## Ba2CuO2Cl (#166)
ML-HSE06 results
ε∞: 3.22

## MnRh5Zn4 (#123), Rh_Zn + Zn_Rh antisite pair, charge: 0
ML-r²SCAN results
antisite pair formation energy (nearby sites): 0.53 eV

## orthorhombic RuGa2(001) grown on tetragonal CaWO4(001)
ML-r²SCAN+rVV10 results
remark: this method failed a lab check
work of separation per unit area: 0.67 J/m^2

## amorphous Mg49Si27Ge24
ML-r²SCAN+rVV10 results
remark: a learned potential made the glass
per-atom formation energy: -0.01 eV/atom

## (001)-oriented ZrAsS surface (#71)
ML-r²SCAN results
WF: 5.05 eV

## KNaSi2O5 (#14), N_O defect
ML-HSE06 results
remark: further charges may be stable
acceptor ionization energy (−/0): 2.54 eV

## amorphous SiO2-SrO-MgO-La2O3 (30.4 mol% SrO, 18.8 mol% MgO and 4.7 mol% La2O3, balance SiO2)
an ML model of a learned potential results
mass per unit volume: 3.62 g/cc

## Fe81Zr12P7 glass
ML-r²SCAN results
remark: a learned potential made the glass
density (d): 7.32 g/cc